Predictions of a model fitted to DFT

BaLiCaZn2AgF12 (Iba2)
functional: ML-r2SCAN meta-GGA
K_0: 70 GPa

Th3ZrSc2W6N6 (C2/m)
functional: ML-r2SCAN meta-GGA
electron-phonon resistivity at 300 K: 36.8 μΩ-cm

Cs2Zn8GeSb2O16 (P212121)
functional: ML-r2SCAN meta-GGA
K_0: 101 GPa

a-SiO2/a-HfO2 interface with Ac–Th oxide interlayer (cation ratio 75:25)
functional: ML-r2SCAN meta-GGA
remark: a learned potential made the glass; this method failed a lab check; the HfO2 is largely crystalline
change in threshold voltage: -0.552 V